Estimated by a model fitted to DFT

formula; theory; remark; ideal work of separation [J m-2]
Pmmn Cu3Al(100) on I4/mmm Cs2HgO2(101); ML-estimated r2SCAN+rVV10; this method failed a lab check: work of separation; 0.33
Zr (101̄0)/CuAl (101̄) interface; ML-estimated r2SCAN+rVV10; -; 3.53
P4/nmm NdOBr(001) on Fd-3m ZnAl2O4(100); ML-estimated r2SCAN+rVV10; -; 1.13
MoGe₂ (001)/Mo₅Si₃ (101) interface; ML-estimated r2SCAN+rVV10; -; 3.97
Fm-3m Mg2Sn(111) on P42/mnm FeF2(101); ML-estimated r2SCAN+rVV10; -; 0.98
NbGe₂ (101̄0)/Cr₃C (001) interface; ML-estimated r2SCAN+rVV10; -; 4.76
TiAl₃ (001)/Cu₂S (101) interface; ML-estimated r2SCAN+rVV10; this method failed a lab check: work of separation; 2.6
InTe (100)/FeNi₃ (100) interface; ML-estimated r2SCAN+rVV10; -; 2.06
MoSe₂ (0001)/LaInO₃ (110) interface; ML-estimated r2SCAN+rVV10; -; 0.37
NbP (001)/LiGa (110) interface; ML-estimated r2SCAN+rVV10; -; 2.73
Nb₅B₆ (010)/Sm₂O₂Te (101) interface; ML-estimated r2SCAN+rVV10; this method failed a lab check: work of separation; 2.14
NbAs (101)/ZrS₂ (0001) interface; ML-estimated r2SCAN+rVV10; this method failed a lab check: work of separation; 0.55